Surrogate-model predictions for materials that may not exist (not first-principles results):

We ran ML-r2SCAN meta-GGA on the Ni7Pt7Se8(301) surface (space group I4/mmm) and found that its DFT-r2SCAN COOH adsorption energy is -1.3 eV.